Task: estimate the ML-r²SCAN result for the Zn_Ti–Ti_Zn double antisite in O5TiZn3 in Pca21 (charge: 0).
Answer: antisite pair formation energy (nearby sites) 0.6 eV

Q: What does ML-r2SCAN+rVV10 give for the Al_In–In_Al double antisite in AlAs5In4 in R3m (charge: 0)?
A: The antisite pair formation energy (nearby sites) is -0.2 eV.